ML-r2SCAN+rVV10 predicts that Mg2CdSeO2 in Cmc21 has a minimum lattice thermal conductivity of 0.83 W m-1 K-1.

ML-DFT-r2SCAN gives AlPd2La in P63/mmc, No. 194 (remark: probably metallic, and in good metals electrons carry most of the heat) a minimum lattice thermal conductivity of 0.611 W m-1 K-1.

ML-DFT-r2SCAN predicts that IrCu7 in Fm-3m (remark: probably metallic, and in good metals electrons carry most of the heat) has a minimum lattice thermal conductivity of 1.01 W m-1 K-1.

ML-DFT-r2SCAN predicts that Ru4Sr4I15F5 in P3221, No. 154 has a minimum lattice thermal conductivity of 0.296 W m-1 K-1.